# Machine-learning estimates for possibly hypothetical materials

a-Mg₂₆.₂Si₁₂.₇Sr₄.₈O₅₆.₃ was studied in ML-r2SCAN meta-GGA (remark: a learned potential made the glass), where its predicted gap with tail states equals 4.02 eV. Rh(001) on LaOBr(001) (matlockite structure) was studied in ML-r2SCAN+rVV10 with HSE06 band edges, where its electron barrier equals 1.69 eV. Within ML-HSE06 hybrid DFT, triclinic In₁₀MgGeTe₁₂O₆ (#1) is found to have a predicted band gap of 1.22 eV. monoclinic PdSO (#15) was studied in ML-r2SCAN+rVV10, where its mean lattice thermal conductivity with one isotope of each element at 300 K by the Boltzmann equation in r2SCAN equals 20.2 W/(m K). Within ML-r2SCAN meta-GGA, a-Hf₂₆.₃Ti₇O₆₆.₇ (remark: a learned potential made the glass) is found to have a static dielectric constant of 20.9. Within ML-r2SCAN meta-GGA, amorphous SiO2/HfO2 with an oxide layer of 75% Ce and 25% Ti (remark: a learned potential made the glass; this method failed a lab check; the HfO2 is largely crystalline) is found to have a threshold shift of -0.449 V. the InAlP₂ (110)–Hf₃Si₂ interface was studied in ML-r2SCAN meta-GGA, where its interface energy equals 0.59 J/m². the (010) triclinic BiSnTi₂NO₅ surface (#2) was studied in ML-r2SCAN meta-GGA, where its ionization potential equals 4.73 eV.